Estimated by a model fitted to DFT

| compound | theory | remark | ideal work of separation [J/m2] |
|---|---|---|---|
| IrSi(010) [Pnma]/MoSi₂(101) [I4/mmm] junction | ML-predicted r2SCAN+rVV10 | - | 3.64 |
| Ag₃Sn(100) [Pmmn]/TaMoN(001) [P4/nmm] junction | ML-predicted r2SCAN+rVV10 | - | 1.41 |
| Pd(111)/B-terminated Ta₂B(001) | ML-predicted r2SCAN+rVV10 | this method has passed no lab check, and failed one on pairs that react | 4.38 |
| PdGa(110) [P2₁3]/Ni₃Sn₄(001) [C2/m] junction | ML-predicted r2SCAN+rVV10 | - | 2.08 |
| MgAu(111) [Pm3̄m]/MoSe₂(0001) [P6₃/mmc] junction | ML-predicted r2SCAN+rVV10 | this method failed a lab check: work of separation | 0.67 |
| Sc(0001)/LaGaO₃(120) | ML-predicted r2SCAN+rVV10 | this method failed a lab check: a work of adhesion's change between two substrates | 3.06 |
| Os(0001)/Ti-terminated Ti₅Si₃(101̄1) | ML-predicted r2SCAN+rVV10 | this method has passed no lab check, and failed one on pairs that react | 4.67 |
| CuInSe₂(103) [I4̄2d]/InGaAs₂(100) [P4̄m2] [zincblende (110)] junction | ML-predicted r2SCAN+rVV10 | - | 0.8 |
| Ti(101̄1) [P6₃/mmc]/Y₂BiO₂(001) [I4/mmm] junction | ML-predicted r2SCAN+rVV10 | - | 3.22 |
| P63/mmc Mg(0001) on Fd-3m ZrMo2(100) | ML-predicted r2SCAN+rVV10 | - | 2.41 |
| YZn(100) [Pm3̄m]/LaAlO₃(0001) [R3̄c] junction | ML-predicted r2SCAN+rVV10 | this method failed a lab check: work of separation | 1.42 |
| Ba(110)/MoO₂(100) | ML-predicted r2SCAN+rVV10 | this method has passed no lab check, and failed one on pairs that react | 1.9 |
| BaMoO₄(112) [I4₁/a]/ZnAs₂(100) [P2₁/c] junction | ML-predicted r2SCAN+rVV10 | - | 0.59 |
| Ca₃SnO(100) [Pm3̄m]/TbN(100) [Fm3̄m] junction | ML-predicted r2SCAN+rVV10 | - | 1.01 |
| Fe₃Si(110) [Fm3̄m]/ThIr₅(101̄0) [P6/mmm] junction | ML-predicted r2SCAN+rVV10 | - | 4.36 |
| Al₃Sc(111)/NbB(111) | ML-predicted r2SCAN+rVV10 | this method has passed no lab check, and failed one on pairs that react | 3.3 |
| Pd₂Si(101̄0) [P6̄2m]/MoTe₂(001) [P2₁/m] junction | ML-predicted r2SCAN+rVV10 | - | 1.36 |
| Y₂BiO₂(101) [I4/mmm]/BaAg₅(101̄0) [P6/mmm] junction | ML-predicted r2SCAN+rVV10 | - | 1.22 |
| Fm-3m Pt(100) on F-43m ZnSe(100) | ML-predicted r2SCAN+rVV10 | this method failed a lab check: work of separation | 2.5 |
| Ta(110)/layered boron nitride-structured BN(0001) | ML-predicted r2SCAN+rVV10 | this method failed its lab check | 0.43 |
| MgO₂H₂(0001) [P3̄m1]/GaSe(0001) [P6̄m2] junction | ML-predicted r2SCAN+rVV10 | - | 0.19 |
| Nb₅N₆(101̄2) [P6₃/mcm]/Au(110) [Fm3̄m] junction | ML-predicted r2SCAN+rVV10 | - | 1.89 |
| YCu₅(101̄0) [P6/mmm]/Fe₃Al(100) [Fm3̄m] junction | ML-predicted r2SCAN+rVV10 | - | 3.31 |
| CoSn(101̄0) [P6/mmm]/Pd₄S(001) [P4̄2₁c] junction | ML-predicted r2SCAN+rVV10 | - | 3.59 |
| MoB(001) [I4₁/amd]/KCl(110) [Fm3̄m] junction | ML-predicted r2SCAN+rVV10 | this method failed a lab check: work of separation | 0.53 |
| P6/mmm ThNi2(10-10) on C2/m CuAl(10-1) | ML-predicted r2SCAN+rVV10 | - | 4.22 |
| PtSe₂(0001) [P3̄m1]/ThNiSn(110) [F4̄3m] junction | ML-predicted r2SCAN+rVV10 | this method failed a lab check: work of separation | 1.47 |
| NbPd₃(001) [I4/mmm]/ScB₂(112̄0) [P6/mmm] junction | ML-predicted r2SCAN+rVV10 | - | 4.53 |
| YSi₂(001) [I4₁/amd]/Cs₂S(001) [Pnma] junction | ML-predicted r2SCAN+rVV10 | this method failed a lab check: work of separation | 0.47 |
| PrCd(111) [Pm3̄m]/Ti₃SiC₂(0001) [P6₃/mmc] junction | ML-predicted r2SCAN+rVV10 | - | 3.39 |
| Cu(100) [Fm3̄m]/ZnF₂(100) [P4₂/mnm] junction | ML-predicted r2SCAN+rVV10 | this method failed a lab check: work of separation | 0.57 |
| ZrSiSe(001) [P4/nmm]/LaNi₂(100) [Fd3̄m] junction | ML-predicted r2SCAN+rVV10 | - | 1.44 |